Properties predicted by machine learning (not first-principles results):

[ML-r2SCAN+rVV10] CuEr3RhSn4 [P-6, hexagonal]: heat of formation = -0.73 eV per atom
[ML-r²SCAN] AlBiTe3 [R3m, rhombohedral]: heat of formation = -0.34 eV per atom